ML estimates for known or invented materials (not calculations)

Zn3Mo3AsP2 in Cm was studied in ML-r2SCAN, where its largest atomic moment equals 0.322 μB.
Within ML-r2SCAN, a (100) slab of trirutile ZnTa2O6 is found to have a tensile surface stress averaged over directions of -0.26 N/m.
La2PdCuSi2 in P-6m2, #187 was studied in ML-r2SCAN, where its interband ε2 (2 eV) equals 8.8.
Within ML-r2SCAN, LaB6 in Pm-3m, #221 is found to have an interband ε2 (1.25 eV) of 0.560.